| Formula | Symmetry | Functional | E [GPa] |
|---|---|---|---|
| BiSnNa | I4̄2d, #122 | ML-DFT (r2SCAN) | 25.7 |
| TlMg₂LiS₄ | Pmn2₁, #31 | ML-DFT (r2SCAN) | 48.0 |